| formula | space group | case | method | VBM depth below vacuum [eV] |
|---|---|---|---|---|
| orthorhombic LaTaO₄ | Pbcn | (110) facet | ML-r2SCAN+rVV10 | 6.2 |
| tetragonal Tl₃AsSe₄ | P42₁2 | (001) facet | ML-r²SCAN | 4.9 |
| K2Li2Ce2TiO8 | P42/m | (100) surface | ML-r²SCAN | 4.2 |
| orthorhombic Cd₃MoGe₂N₆ | Pna2₁ | (100) facet | ML-r²SCAN | 4.5 |